# Learned estimates of DFT results for materials that may not exist (not first-principles results)

ML-r2SCAN meta-GGA run on SrGeTe2 (space group C222) finished: cell volume per atom = 33.8 A^3/atom
ML-r2SCAN meta-GGA run on tetragonal Pd2RhNb (space group #123) finished: R(633 nm) = 65.2 %
ML-r²SCAN+rVV10 run on orthorhombic Ca5O4Se (space group #71) finished: lattice vibrational free energy at 200 K = 37.0 meV/atom
ML-r2SCAN meta-GGA run on tetragonal Cr2AuCu (space group #139) finished: average interband ε₂ between 800 and 2500 nm = 27.0
ML-r²SCAN+rVV10 run on Pm-3m LaB6(111) on Fddd TiSi2(010) finished: CPD = -0.51 eV
ML-r2SCAN meta-GGA run on tetragonal Sc5TaSi2Rh7 (space group #139) finished: bulk modulus of elasticity = 167 GPa
ML-r2SCAN meta-GGA run on orthorhombic MnMgSb (space group #72) finished: elastic modulus c11 = 92 GPa
ML-r²SCAN+rVV10 run on tetragonal RhCa3Sr (space group #107) finished: elastic modulus c11 = 44 GPa